Approximate values: calculated results with some random noise added.

The entry for the Ge-Ge pair (Ge_Si–Ge_Si) in β-Si3N4 records the approximate HSE06 pairing energy (neutral pair from neutral constituents, > 0 is attractive) as about 0.21 eV.
Density functional theory with approximate HSE06 puts the pairing energy (neutral pair from neutral constituents, > 0 is attractive) for Cl on S's site next to a vacancy of W in 2H-WS2 (P63/mmc) at 2.38 eV.
The approximate HSE06 pairing energy (neutral pair from neutral constituents, > 0 is attractive) for the Cu-Sn pair (Cu_Ga–Sn_Ga) in zinc blende GaAs is 1.17 eV.
For the pairing energy (neutral pair from neutral constituents, > 0 is attractive) of the Ta-vacancy pair (Ta_Mo–V_S) in 2H-MoS2, approximate HSE06 yields about 0.12 eV.
Here the pairing energy (neutral pair from neutral constituents, > 0 is attractive) for the Li-Zn pair (Li_Ga–Zn_Ga) in wurtzite GaN (P6_3mc, #186) (remark: the host may rearrange around Li_Ga–Zn_Ga(0)) is given by approximate HSE06 as 0.9 eV.
At the approximate HSE06 level, the pairing energy (neutral pair from neutral constituents, > 0 is attractive) for the Cd-H pair (Cd_Ga–H_i) in wurtzite GaN (P6_3mc, #186) is 4.37 eV.
The approximate HSE06 prediction for the pairing energy (neutral pair from neutral constituents, > 0 is attractive) of the vacancy-H pair (V_Sc–H_i) in cubic Sc2O3 is about 4.87 eV.
For a system consisting of the Te-H pair (Te_P–H_i) in cubic GaP, the approximate HSE06 pairing energy (neutral pair from neutral constituents, > 0 is attractive) is 2.15 eV.
If approximate HSE06 is used for Al on Ga's site next to Zn on Ga's site in InGaZnO4 (P2/m, an ordered alloy), the resulting pairing energy (neutral pair from neutral constituents, > 0 is attractive) is -0.01 eV.
Checked the approximate HSE06 pairing energy (neutral pair from neutral constituents, > 0 is attractive) for the Li-S pair (Li_Zn–S_O) in wurtzite ZnO (remark: a level of Li_Zn(0) may be missing; Li_Zn probably holds its hole too weakly here) and got about 1.09 eV.
Applied to the Ba-Ca pair (Ba_Hf–Ca_Hf) in baddeleyite-type HfO2 (remark: the host may rearrange around Ba_Hf–Ca_Hf(0); the host may rearrange around Ba_Hf(0); the host may rearrange around Ca_Hf(0)), approximate HSE06 gives the pairing energy (neutral pair from neutral constituents, > 0 is attractive) as 1.72 eV.
